Surrogate-model predictions

Compound & Space group & Case & Method & Result \\
\hline
BN & F-43m & W on B's site next to a vacancy of B & ML-estimated HSE06 & complex binding energy (neutral pair from neutral constituents, energy cost of separating the pair) 6.55 eV \\
monoclinic HfO2 & P21/c & Ti on Hf's site next to W on Hf's site & ML-predicted HSE06 & complex binding energy ((Ti$_{\mathrm{Hf}}$–W$_{\mathrm{Hf}}$)$^{+2}$ from Ti$_{\mathrm{Hf}}^{0}$ + W$_{\mathrm{Hf}}^{+2}$, energy cost of separating the pair) 0.22 eV \\
4H-SiC & P63mc & Cl on Si's site next to N on C's site & surrogate HSE06 & complex binding energy ((Cl$_{\mathrm{Si}}$–N$_{\mathrm{C}}$)$^{0}$ from Cl$_{\mathrm{Si}}^{-1}$ + N$_{\mathrm{C}}^{+1}$, energy cost of separating the pair) 1.98 eV \\
diamond-cubic Ge & Fd$\bar{3}$m & defect pair of an O substitutional and a Na interstitial (O$_{\mathrm{Ge}}$–Na$_{\mathrm{i}}$) & ML-HSE06 & complex binding energy (E$_{F}$ at the VBM, energy cost of separating the pair) 0.31 eV \\